{"formula": "monoclinic MgAl2SiN4", "sg": "P21", "xc": "ML-r²SCAN", "optical dielectric constant": 4.17}
{"formula": "trigonal KBa4SiSbTe5", "sg": "P3m1", "xc": "ML-r²SCAN", "electronic part of the relative permittivity at the r²SCAN level": 6.07}
{"formula": "trigonal La4In2O9", "sg": "P-3c1", "xc": "ML-r²SCAN", "electronic part of the relative permittivity at the r²SCAN level": 4.27}
{"formula": "monoclinic La4Mg3ZrCdO12", "sg": "C2/m", "xc": "ML-r2SCAN and HSE06", "optical dielectric constant": 4.08}
{"formula": "CaI2", "sg": "P-3m1", "xc": "ML-HSE06", "optical dielectric constant": 3.55}
{"formula": "triclinic LiCo(SeO4)F", "sg": "P-1", "xc": "ML-HSE06", "optical dielectric constant": 2.76}
{"formula": "Ag32SbO16N15S8", "sg": "P1", "xc": "ML-r²SCAN", "optical dielectric constant": 6.80}
{"formula": "monoclinic K2CeTm6Cu2S13", "sg": "C2/m", "xc": "ML-r2SCAN and r2SCAN+rVV10", "optical dielectric constant": 6.32}
{"formula": "Ba3Sm4O9", "sg": "R-3c", "xc": "ML-r²SCAN", "electronic part of the relative permittivity at the r²SCAN level": 4.09}
{"formula": "trigonal Tm2GaSiSe4", "sg": "P-3m1", "xc": "ML-r²SCAN", "electronic part of the relative permittivity at the r²SCAN level": 6.98}
{"formula": "triclinic CaSn2O5", "sg": "P-1", "xc": "ML-r²SCAN", "optical dielectric constant": 3.82}
{"formula": "monoclinic Cs10Ta2Sn3Te20", "sg": "C2/c", "xc": "ML-r²SCAN", "electronic part of the relative permittivity at the r²SCAN level": 5.81}
{"formula": "monoclinic Pb2(PO4)I", "sg": "P21/c", "xc": "ML-HSE06", "optical dielectric constant": 4.29}
{"formula": "monoclinic In6Ga4H10C5", "sg": "Cc", "xc": "ML-HSE06", "optical dielectric constant": 6.65}
{"formula": "orthorhombic CdBeTe2", "sg": "Pmn21", "xc": "ML-HSE06", "optical dielectric constant": 7.03}
{"formula": "Ba3Zr2O7", "sg": "I4/mmm", "xc": "ML-r2SCAN0", "optical dielectric constant": 3.82}
{"formula": "rhombohedral AcLa2IrO6", "sg": "R-3", "xc": "ML-r²SCAN", "optical dielectric constant": 5.29}
{"formula": "rhombohedral Fr4Li3Cd4As2P3", "sg": "R3", "xc": "ML-r²SCAN", "electronic part of the relative permittivity at the r²SCAN level": 7.98}
{"formula": "tetragonal Tl9LaS6", "sg": "I4/m", "xc": "ML-HSE06", "optical dielectric constant": 9.8}
{"formula": "LaTaO4", "sg": "I41/amd", "xc": "ML-r²SCAN", "electronic part of the relative permittivity at the r²SCAN level": 3.61}
{"formula": "orthorhombic Rb2ZnSiO4", "sg": "Pna21", "xc": "ML-HSE06, on the structure from r2SCAN+U", "optical dielectric constant": 2.64}
{"formula": "RbAl2F7", "sg": "P21/c", "xc": "ML-HSE06", "optical dielectric constant": 1.93}
{"formula": "rhombohedral Mg3NiS4", "sg": "R3m", "xc": "ML-r²SCAN", "electronic part of the relative permittivity at the r²SCAN level": 5.07}
{"formula": "cubic Cd4SeO3", "sg": "P-43m", "xc": "ML-r²SCAN", "electronic part of the relative permittivity at the r²SCAN level": 7.23}